1:2 ordered perovskite Ba3MgTa2O9 by ML-HSE06 => high-frequency dielectric constant ε∞ 4.05
Li2WO4 (C2, no. 5) by ML-r2SCANh => high-frequency dielectric constant ε∞ 3.52
C12H24INaS6 (R-3, no. 148) by ML-HSE06 => high-frequency dielectric constant ε∞ 3.00
SrHfN2 (Pna21, no. 33) by ML-r²SCAN => high-frequency dielectric constant ε∞ 5.41